Values estimated by a neural network for real and hypothetical materials (not first-principles results):

Compound & Symmetry & Case & Functional & Remark & Result \\
\hline
HgS0.875Se0.125/In0.125Al0.625Ga0.25As0.5Sb0.5 heterostructure (substrate: InP(001)) & - & - & ML-HSE06 with spin–orbit coupling & this method failed a lab check & hole barrier from the first layer into the second -0.6 eV \\
Fm-3m LiCl(100) on P-3m1 BaMg2As2(0001) & - & - & ML-r2SCAN+rVV10 with HSE06 band edges & - & valence offset (film less substrate) -4.0 eV \\
Pd(111) on YB2(10−11) (aluminium diboride structure) & - & - & ML-r2SCAN+rVV10 & this method failed a lab check & work of separation 3.9 J/m² \\
MgCdGa4Si2S8 & No. 31 & pair of Ga_Mg and Mg_Ga antisite defects, charge: 0 & ML-r2SCAN & - & energy to exchange two nearby atoms 0.4 eV \\